A fitted model's guesses for materials that may not exist (not simulated directly)

| Formula | Theory | Remark | Valence offset (film less substrate) [eV] |
|---|---|---|---|
| P63mc CdBr2(0001) [4H polytype] on R-3m TlErS2(0001) | ML-r2SCAN+rVV10 with HSE06 band edges | 4f levels left out | -3.80 |